# Neural-network predictions for materials that may not exist (not simulated directly)

ML-r2SCAN+rVV10 run on TiO2 (100) (rutile structure) with a Be (0001) overlayer (remark: this method failed a lab check) finished: work of separation W_sep = 1.0 J/m²
ML-r2SCAN+rVV10 run on Si3N4 (10−10) (β-silicon nitride structure) with a Pb (111) overlayer (remark: this method failed a lab check) finished: work of separation W_sep = 1.2 J/m²
ML-r2SCAN+rVV10 run on Bi(0001) on PtCoO2(11−20) (delafossite structure) (remark: this method failed a lab check) finished: work of separation W_sep = 1.1 J/m²
ML-r2SCAN+rVV10 run on RuAl(110) on LiGaO2(010) (β-NaFeO2 structure) (remark: this method failed a lab check) finished: work of separation W_sep = 1.6 J/m²
ML-r2SCAN+rVV10 run on CaO (110) (rock salt type) with a Bi (0001) overlayer (remark: this method failed a lab check) finished: work of separation W_sep = 0.7 J/m²
ML-r2SCAN+rVV10 run on NiAl(110) on RuO2(100) (rutile structure) (remark: this method failed a lab check) finished: work of separation W_sep = 2.9 J/m²
ML-r2SCAN+rVV10 run on WSi2 (101) (molybdenum disilicide type) with a Ca (001) overlayer (remark: this method failed a lab check) finished: work of separation W_sep = 2.3 J/m²
ML-r2SCAN+rVV10 run on N-terminated Ta2N (0001) (ε-Fe2N type) with a Ga (010) overlayer (remark: this method failed a lab check) finished: work of separation W_sep = 1.5 J/m²
ML-r2SCAN+rVV10 run on Pd(111) on WO3(001) (monoclinic tungsten trioxide structure) (remark: this method failed a lab check) finished: work of separation W_sep = 0.7 J/m²
ML-r2SCAN+rVV10 run on Ru(0001) on RhSi(110) (FeSi structure) (remark: this method failed a lab check) finished: work of separation W_sep = 4.1 J/m²
ML-r2SCAN+rVV10 run on WB (112) (α-MoB type) with a Zr (0001) overlayer (remark: this method failed a lab check) finished: work of separation W_sep = 4.6 J/m²
ML-r2SCAN+rVV10 run on Sc2Si2O7 (110) (thortveitite type) with an Al3Sc (111) overlayer (remark: this method failed a lab check) finished: work of separation W_sep = 0.8 J/m²
ML-r2SCAN+rVV10 run on Sr-terminated SrHfO3 (010) (orthorhombic perovskite type) with a Mo (110) overlayer (remark: this method failed a lab check) finished: work of separation W_sep = 1.1 J/m²
ML-r2SCAN+rVV10 run on C (110) (diamond structure) with a Fe (110) overlayer (remark: this method failed a lab check) finished: work of separation W_sep = 5.2 J/m²
ML-r2SCAN+rVV10 run on BaO (001) (rock salt type) with a Co (0001) overlayer (remark: this method failed a lab check) finished: work of separation W_sep = 1.0 J/m²
ML-r2SCAN+rVV10 run on KMgF3 (110) (cubic perovskite type) with a Re (0001) overlayer (remark: this method failed a lab check) finished: work of separation W_sep = 0.6 J/m²
ML-r2SCAN+rVV10 run on Y2Si2O7 (110) (thortveitite type) with an Al3Sc (111) overlayer (remark: this method failed a lab check) finished: work of separation W_sep = 0.9 J/m²
ML-r2SCAN+rVV10 run on NiSi2 (110) (fluorite type) with a Ta (110) overlayer (remark: this method failed a lab check) finished: work of separation W_sep = 4.2 J/m²
ML-r2SCAN+rVV10 run on Sn-terminated Ti2SnC (0001) (211 MAX type) with a Rh (111) overlayer (remark: this method failed a lab check) finished: work of separation W_sep = 3.7 J/m²
ML-r2SCAN+rVV10 run on CoAl(110) on Mg2SiO4(100) (olivine structure) (remark: this method failed a lab check) finished: work of separation W_sep = 0.9 J/m²
ML-r2SCAN+rVV10 run on Pd(001) on Ti-ended Ti2GaC(0001) (211 MAX structure) (remark: this method failed a lab check) finished: work of separation W_sep = 5.8 J/m²
ML-r2SCAN+rVV10 run on GaN (10−10) (wurtzite type) with a V (110) overlayer (remark: this method failed a lab check) finished: work of separation W_sep = 3.6 J/m²
ML-r2SCAN+rVV10 run on Mo-terminated MoB2 (0001) (rhombohedral MoB2 type) with a Co (0001) overlayer (remark: this method failed a lab check) finished: work of separation W_sep = 5.0 J/m²
ML-r2SCAN+rVV10 run on Rh(111) on C-ended MoC(0001) (tungsten carbide structure) (remark: this method failed a lab check) finished: work of separation W_sep = 6.0 J/m²